# Values estimated by a neural network for possibly hypothetical materials

- MgRhOSb (space group F-43m, cubic): ML-r2SCAN reflectivity at 650 nm 42.4 %
- Sc3MgPd4 (space group I4/mmm, tetragonal): ML-r2SCAN reflectivity at 650 nm 63.0 %
- In2B (space group P4_12_12, tetragonal): ML-r2SCAN reflectivity at 650 nm 73.2 %
- K6Zr2Mn2Al3B3Pd30 (space group I4mm): ML-r2SCAN reflectivity at 650 nm 55.3 %
- La2Sc2Ca2O (space group I4/mmm): ML-r2SCAN reflectivity at 650 nm 59.1 %
- Tm2YAlO (space group P4/mmm): ML-r2SCAN+rVV10 reflectivity at 650 nm 61.2 %
- La5Gd4Ag4 (space group I4/m, tetragonal): ML-r2SCAN reflectivity at 650 nm 61.5 %
- Ca8Si7Sn20Rh4 (space group F-43m, cubic): ML-r2SCAN reflectivity at 650 nm 55.8 %
- LaCo2Al9 (space group I4_1/amd, tetragonal): ML-r2SCAN reflectivity at 650 nm 60.2 %
- YIr2Ga2 (space group I4/mmm): ML-r2SCAN reflectivity at 650 nm 51.4 %
- LaYB12 (space group I4/mmm, tetragonal): ML-r2SCAN reflectivity at 650 nm 13.8 %
- Zr12TiNbAl4Cu2 (space group P4/nmm, tetragonal): ML-r2SCAN reflectivity at 650 nm 58.5 %
- La2CrSe4 (space group Cmcm, orthorhombic): ML-r2SCAN+rVV10 reflectivity at 650 nm 23.2 %
- ZrZn2Ga3 (space group Cmmm, orthorhombic): ML-r2SCAN reflectivity at 650 nm 60.5 %
- Zn4Si2Ni3Ir9 (space group Fm-3m, cubic): ML-r2SCAN reflectivity at 650 nm 55.9 %
- Pd2Pt2P (space group Ccc2, orthorhombic): ML-r2SCAN reflectivity at 650 nm 59.1 %
- Cs2Am3O6 (space group C2/m, monoclinic): ML-r2SCAN reflectivity at 650 nm 9.9 %
- La4AlCo (space group F-43m): ML-r2SCAN reflectivity at 650 nm 64.0 %
- TiRh2Cr (space group P4/mmm): ML-r2SCAN reflectivity at 650 nm 58.8 %
- La3Au9Ru2 (space group Immm, orthorhombic): ML-r2SCAN reflectivity at 650 nm 57.6 %
- BaSr2Ca9 (space group P4/mmm, tetragonal): ML-r2SCAN reflectivity at 650 nm 75.9 %
- Pd6AuSe (space group Fm-3m, cubic): ML-r2SCAN reflectivity at 650 nm 63.1 %
- LiTi3CN3 (space group Pmmm, orthorhombic): ML-r2SCAN reflectivity at 650 nm 39.3 %
- Ag3Zn2Al (space group Cmmm): ML-r2SCAN reflectivity at 650 nm 59.8 %
- NbFeGa2 (space group Fm-3m, cubic): ML-r2SCAN reflectivity at 650 nm 52.6 %
- Ti6MnRu5 (space group Immm, orthorhombic): ML-r2SCAN reflectivity at 650 nm 59.9 %
- Ca2LaAlO (space group P4/mmm, tetragonal): ML-r2SCAN reflectivity at 650 nm 46.4 %
- CuMnGe (space group P4/nmm, tetragonal): ML-r2SCAN reflectivity at 650 nm 53.6 %
- Cs3Cu9Sb4 (space group Fm-3m, cubic): ML-r2SCAN reflectivity at 650 nm 37.6 %
- ZrRhAl (space group R3m): ML-r2SCAN reflectivity at 650 nm 54.0 %
- Ba6Sn2Ge (space group P-62m, hexagonal): ML-r2SCAN reflectivity at 650 nm 46.0 %
- Sr2NiPdAl4 (space group Amm2, orthorhombic): ML-r2SCAN reflectivity at 650 nm 53.9 %